ML estimates for possibly hypothetical materials (not first-principles results):

Q: What does ML-r²SCAN give for a (011̄2) slab of trigonal Ir₂SrAs₂ (P3̄m1, no. 164)?
A: The work function φ is 3.7 eV.

Q: What does ML-r²SCAN give for a (010) slab of orthorhombic InSc₄SrOP₂ (Cmcm, no. 63)?
A: The work function φ is 1.8 eV.